# Learned estimates of DFT results (not calculations)

Formula & Symmetry & Method & Result \\
\hline
InSn$_{4}$Ta$_{5}$ & Immm, #71 & ML-r²SCAN+rVV10 & interband ε2 (2 eV) 20 \\
Ti4TaN4 & I4/m & ML-r²SCAN+rVV10 & net moment 0.00 μB per atom \\